Approximate values from a learned model for real and hypothetical materials (not simulated directly).

Ca<sub>9</sub>Si<sub>4</sub>GeO<sub>19</sub> in P4/ncc by ML-DFT-r2SCAN => ion-clamped dielectric constant 3.1
La<sub>2</sub>Ti<sub>5</sub>O<sub>13</sub> in C2, Ti on the O site, growth conditions giving the lowest defect formation energy by ML-r²SCAN with HSE06 band edges (remark: further charges may be stable) => ΔH<sub>f</sub> (E<sub>F</sub> = E<sub>VBM</sub> + E<sub>g</sub>/2) -2.0 eV
Ca<sub>2</sub>Y<sub>9</sub>Zn<sub>6</sub>Fe in I-4 by ML-DFT-r2SCAN => predicted electronic band gap 0.0 eV
Ra2SrC6F5 in P4mm by ML-DFT-r2SCAN => bulk modulus B<sub>0</sub> 93 GPa